Rough figures, taken from calculations and perturbed at random

baddeleyite-type hafnium(IV) oxide, F–Sc complex (F$_{i}$–Sc$_{Hf}$) | approximate DFT-HSE06 (remark: Sc_Hf–F_i(0) can rearrange into a lower defect; the host may rearrange around Sc_Hf–F_i(0); Sc_Hf–F_i can rearrange into a lower defect; the host may rearrange around F_i(0); F_i can rearrange into a lower defect) | E$_b$ (energy released on pairing) for (Sc$_{Hf}$-F$_{i}$) (q = 0) formed from Sc$_{Hf}$ (q = 0) + F$_{i}$ (q = 0) 0.99 eV